* monoclinic C12H14Cl2N2O2 (C2/c): ML-r²SCAN+rVV10 predicted VBM–CBM gap 3.2 eV
* ZnMo2O7 (P1), (101) surface: ML-DFT (r2SCAN) IP 8.3 eV
* non-crystalline Sr-Al-Si-O-N (cation ratio Sr:Al:Si = 43:32:25, N/(N+O) = 0.31): ML-r²SCAN with HSE06's shift (remark: a learned potential made the glass; this method failed a lab check) predicted Tauc gap 4.1 eV
* film of cubic calcium sulfide (100) on trigonal silica(10-10), coincidence cell 3: ML-r²SCAN+rVV10 with HSE06 band edges valence-band offset (CaS minus SiO2) 2.4 eV